At the ML-r2SCAN+rVV10 level, Cs3Ag2GaS4 (P4/nbm) shows a bulk modulus of 24.4 GPa.